At the ML-r2SCAN+rVV10 level, AlInN2(010) [wurtzite (10-10)]/Ca2Sn(101) (remark: this method failed a lab check) shows a work of separation of 2.01 J/m².
According to ML-r2SCAN+rVV10, Pr2O2Se(0001)/BP(110) (remark: this method failed a lab check) has a work of separation of 0.96 J/m².
At the ML-r2SCAN+rVV10 level, GdTaO4(010)/MgO(100) (remark: this method failed a lab check) shows a work of separation of 0.80 J/m².
According to ML-r2SCAN+rVV10, Cu(110)/SrZn2P2(0001), coincidence cell 2 (remark: this method failed a lab check) has a work of separation of 1.92 J/m².
According to ML-r2SCAN+rVV10, FeAl3Si2(001)/Ba3As2O8(0001) (remark: this method failed a lab check) has a work of separation of 1.02 J/m².
At the ML-r2SCAN+rVV10 level, ZnGeN2(010)/MgGeP2(001), coincidence cell 3 (remark: this method failed a lab check) shows a work of separation of 1.93 J/m².
According to ML-r2SCAN+rVV10, ZnAl2Te4(100)/cubic ZnO(100) (remark: this method failed a lab check) has a work of separation of 0.25 J/m².
According to ML-r2SCAN+rVV10, MgAg(110)/KErS2(0001) (remark: this method failed a lab check) has a work of separation of 0.26 J/m².